Surrogate-model predictions

estimated r2SCAN+rVV10 run on Pnnm RuAs₂(101) with a Fm3̄m SrSe(100) overlayer finished: work of separation = 0.8 J/m²
estimated r2SCAN+rVV10 run on Fd3̄m YRh₂(100) with a Fd3̄m NdPt₂(110) overlayer finished: work of separation = 3.6 J/m²
estimated r2SCAN+rVV10 run on Fm3̄m SnTe(100) with a P6₃/mmc Ti₃Al(101̄0) overlayer (remark: this method failed a lab check: work of separation) finished: work of separation = 2.4 J/m²
estimated r2SCAN+rVV10 run on Zr(0001) bonded to ZrSi(210) (remark: this method has passed no lab check, and failed one on pairs that react) finished: work of separation = 3.6 J/m²
estimated r2SCAN+rVV10 run on R-3m RbSmS2(0001) on Fm-3m NaBr(100) finished: work of separation = 0.2 J/m²
estimated r2SCAN+rVV10 run on Pm3̄m RuAl(100) with a Fm3̄m Pt(100) overlayer finished: work of separation = 4.8 J/m²
estimated r2SCAN+rVV10 run on R-3c Ni3C(10-14) on Pm-3m HoRh(100) finished: work of separation = 4.2 J/m²
estimated r2SCAN+rVV10 run on Pnma ZrPtGe(100) with a P6/mmm YCu₅(101̄0) overlayer finished: work of separation = 3.2 J/m²
estimated r2SCAN+rVV10 run on P4/mmm CoPt(101) with a Pbcn W₂C(010) overlayer finished: work of separation = 4.7 J/m²
estimated r2SCAN+rVV10 run on P4̄3m Cu₃TaS₄(110) with a C2/m Pt₃Si(101̄) overlayer (remark: this method failed a lab check: work of separation) finished: work of separation = 1.2 J/m²
estimated r2SCAN+rVV10 run on P4₂/mnm SnO₂(101) with a Pmmn Cu₃Sn(100) overlayer (remark: this method failed a lab check: work of separation) finished: work of separation = 1.7 J/m²
estimated r2SCAN+rVV10 run on P63/mmc Hf(10-10) on P-62m CaAgP(10-10) (remark: this method failed a lab check: work of separation) finished: work of separation = 2.8 J/m²